Output of a DFT surrogate for materials that may not exist (not calculations).

ML-r2SCAN run on Sc3O3Se (space group R-3) finished: maximum phonon frequency = 600 cm^-1
ML-r2SCAN run on CaPtIr2O6 (space group Cmmm) finished: cohesive energy Ec = 5.15 eV/atom
ML-r²SCAN+rVV10 with HSE06 band edges run on LaRu2 (100) on an AlInAs2 (100) [zincblende (110)] substrate (remark: this method failed a lab check) finished: Schottky barrier Φp = 0.77 eV
ML-r2SCAN run on Hf3Zn2Co (space group Cmmm) finished: Im ε_inter at ħω = 0.75 eV = 32.4
ML-r²SCAN+U run on Bi2MnSnO6 (space group No. 146) finished: conduction-band density-of-states effective mass = 1.60 m_e
ML-r2SCAN run on La2Co2Si2C (space group No. 189) finished: ρλ product along the best axis = 19.3 ×10⁻¹⁶ Ω m²
ML-r2SCAN run on ScMgCrS4 (space group Pmn21) finished: Young's modulus = 89 GPa
ML-r²SCAN+rVV10 run on V2InAg2SbP4S13 (space group No. 13) finished: predicted lowest direct bandgap = 1.10 eV